Estimates from a network trained on simulations for known or invented materials:

We ran ML-r²SCAN+rVV10 on AlZrHfOxNy glass (Al:Zr:Hf = 40:31:29, O:N = 89:11) (remark: a learned potential made the glass) and found that its formation energy relative to the pure elements is -3.28 eV atom⁻¹.

When the Sn(100)/Mo2C(110) (ζ-Fe2N structure) interface is calculated with ML-r²SCAN+rVV10 (remark: this method failed a lab check), the work of interfacial separation per unit area is 2.80 J/m2.

When BiKSeTe (P63mc) is calculated with ML-r²SCAN and r²SCAN+rVV10, the static k value is 31.2.

When AlBSiOxNy glass (Al:B:Si = 45:39:16, O:N = 78:22) is calculated with ML-r²SCAN+rVV10 (remark: a learned potential made the glass), the formation energy relative to the pure elements is -2.46 eV atom⁻¹.

We ran ML-r²SCAN on Ir2NbRh4Ta (P-31m) and found that its bulk modulus B is 298 GPa.

We ran an ML model of the study of adsorption in HSE06 (starting from r²SCAN's structures) on the (10-10) surface of V2PdBe3 (P63/mmc) and found that its energy of adsorption of CO from the Heyd–Scuseria–Ernzerhof (HSE06) functional is -2.47 eV.

We ran ML-r²SCAN+rVV10 on the Rh(001)/ZrSi2(001) (C49 structure) interface (remark: this method failed a lab check) and found that its work of interfacial separation per unit area is 5.22 J/m2.

When LuRuSbO6 (P42nm) is calculated with ML-r²SCAN, the electronic part of the relative permittivity (ε_el) is 5.67.